## SrxPb1−xHfO3 (x = 0.5)–KTaxNb1−xO3 (x = 0.75) heterointerface, strained to PbSnO3 (001)
an ML model of a dielectric-dependent hybrid+SOC results
remark: this method failed a lab check
E_v(Sr0.5Pb0.5HfO3) - E_v(KTa0.75Nb0.25O3): 0.73 eV

## PbSnO3/BaTiO3 on Sr0.5Pb0.5Sn0.75Ti0.25O3(001)
an ML model of a dielectric-dependent hybrid+SOC results
remark: this method failed a lab check
E_v(PbSnO3) - E_v(BaTiO3): 0.23 eV